Surrogate-model predictions

## h-boron nitride, Al–Ti complex (Al_{B}–Ti_{B})
surrogate HSE06 results
binding energy Eb (Al_{B}[0] + Ti_{B}[-] -> (Al_{B}–Ti_{B})[-], isolated defects minus complex): 0.7 eV

## monoclinic hafnium oxide, W–Li complex (W_{Hf}–Li_{i})
ML-predicted HSE06 results
binding energy Eb (W_{Hf}[3-] + Li_{i}[0] -> (W_{Hf}–Li_{i})[3-], isolated defects minus complex): 1.21 eV

## ZrSiO4 (zirconium silicate) (I4_1/amd), Na–Ta complex (Na_{Si}–Ta_{Zr})
surrogate HSE06 results
binding energy Eb (EF at the VBM, isolated defects minus complex): -0.03 eV

## monoclinic zirconia, Re–Si complex (Re_{Zr}–Si_{Zr})
ML-HSE06 results
binding energy Eb (Re_{Zr}[0] + Si_{Zr}[0] -> (Re_{Zr}–Si_{Zr})[0], isolated defects minus complex): 0.11 eV

## bixbyite indium oxide, Ca–Hf complex (Ca_{In}–Hf_{In})
ML-predicted HSE06 results
binding energy Eb (Fermi level at the host's own trapped hole's level, isolated defects minus complex): 0.01 eV

## zinc-blende GaP (F-43m), K on Ga's site next to Mg on Ga's site
surrogate HSE06 results
binding energy Eb (K_{Ga}[0] + Mg_{Ga}[-] -> (K_{Ga}–Mg_{Ga})[-], isolated defects minus complex): 0.3 eV

## ordered Hf0.5Zr0.5O2 (Pc), B–Se complex (B_{Zr}–Se_{O}), alloy with ordered site occupancy
ML-HSE06 results
binding energy Eb (Fermi level at the host's own trapped hole's level, isolated defects minus complex): 4.13 eV

## 4H-SiC (P63mc), S on Si's site next to interstitial N
ML-estimated HSE06 results
binding energy Eb (S_{Si}[0] + N_{i}[-] -> (S_{Si}–N_{i})[-], isolated defects minus complex): 1.49 eV

## rutile SnO2 (P42/mnm), Mg on Sn's site next to Mg on Sn's site
surrogate HSE06 results
binding energy Eb (neutral defects, isolated defects minus complex): 1.73 eV

## sinoite (disilicon dinitride oxide), C–Cl complex (C_{N}–Cl_{i})
ML-estimated HSE06 results
binding energy Eb (C_{N}[-] + Cl_{i}[-] -> (C_{N}–Cl_{i})[2-], isolated defects minus complex): -0.29 eV

## cubic scandium oxide, Zn–Zr complex (Zn_{Sc}–Zr_{Sc})
ML-HSE06 results
binding energy Eb (Zn_{Sc}[-] + Zr_{Sc}[+] -> (Zn_{Sc}–Zr_{Sc})[0], isolated defects minus complex): 0.44 eV

## diamond (carbon), B–Ti complex (B_{C}–Ti_{C})
surrogate HSE06 results
binding energy Eb (EF at the CBM, isolated defects minus complex): -1.2 eV

## GaN (gallium nitride), Hf–F complex (Hf_{Ga}–F_{i})
surrogate HSE06 results
binding energy Eb (Hf_{Ga}[+] + F_{i}[-] -> (Hf_{Ga}–F_{i})[0], isolated defects minus complex): 1.03 eV

## β-gallium oxide (C2/m), Ca–Se complex (Ca_{Ga}–Se_{O})
ML-estimated HSE06 results
binding energy Eb (EF at midgap, isolated defects minus complex): -0.15 eV

## argutite (germanium dioxide), As–S complex (As_{Ge}–S_{O})
estimated HSE06 results
binding energy Eb (EF at midgap, isolated defects minus complex): 0.2 eV

## Ge (germanium), defect pair of Sb on a lattice site and a vanadium interstitial defect
surrogate HSE06 results
binding energy Eb (Sb_{Ge}[+] + vanadium_{i}[0] + e⁻ -> (Sb_{Ge}–vanadium_{i})[0], isolated defects minus complex): 0.28 eV

## cuprite (cuprous oxide), Nb–Re complex (Nb_{Cu}–Re_{Cu})
ML-estimated HSE06 results
binding energy Eb (neutral defects, isolated defects minus complex): 0.01 eV

## Si (silicon), Pd–Ni complex (Pd_{Si}–Ni_{i})
surrogate HSE06 results
binding energy Eb (neutral defects, isolated defects minus complex): 0.5 eV

## hexagonal lanthanum oxide, C–Y complex (C_{O}–Y_{La})
surrogate HSE06 results
binding energy Eb (C_{O}[2-] + Y_{La}[0] -> (C_{O}–Y_{La})[2-], isolated defects minus complex): 0.14 eV

## α-alumina, Hf–Nb complex (Hf_{Al}–Nb_{Al})
ML-HSE06 results
binding energy Eb (EF at the CBM, isolated defects minus complex): 1.45 eV

## wurtzite beryllium oxide, defect pair of a N-for-O substitution and a vanadium interstitial defect
estimated HSE06 results
binding energy Eb (N_{O}[-] + vanadium_{i}[2+] -> (N_{O}–vanadium_{i})[+], isolated defects minus complex): 2.71 eV

## 2H-tungsten disulfide (P6_3/mmc), defect pair of a W vacancy and a vanadium interstitial defect
ML-predicted HSE06 results
binding energy Eb (EF at the CBM, isolated defects minus complex): 3.23 eV

## MgO (Fm-3m), O on Mg's site next to Sc on Mg's site
estimated HSE06 results
binding energy Eb (O_{Mg}[-] + Sc_{Mg}[+] -> (O_{Mg}–Sc_{Mg})[0], isolated defects minus complex): 1.17 eV

## cubic yttrium oxide, Ca–Se complex (Ca_{Y}–Se_{O})
estimated HSE06 results
binding energy Eb (EF at the CBM, isolated defects minus complex): 0.19 eV